compound & symmetry & theory & result \\
\hline
BaCd2Se5Zn2 & P-4m2 & ML-HSE06 & estimated smallest direct band-gap energy E_g,dir 1.8 eV \\
C8H16N2At4 & Fmm2 & ML-r²SCAN+SOC & conduction-electron spin splitting 18 meV \\
CCo2FeMg & C2/m & ML-r2SCAN & magnon bandwidth 391 meV \\
Au5Bi3Sr4Zr2 & P21/m & ML-r2SCAN & reflectance (λ = 650 nm) 46 % \\
InSmSn & P-62m & ML-r2SCAN & Debye temperature (Θ_D) 208 K \\
Cs2F14La2VY & Cm & ML-r²SCAN+U and HSE06 & total integrated IR intensity 5682 km/mol \\
Cl6MnSnTl & P312 & ML-r²SCAN+U+rVV10 & splitting between the top valence band and the next same-spin band 0.53 eV \\
Pr9HfPt12W & P4/nmm & ML-r2SCAN & stiffness coefficient c13 89 GPa \\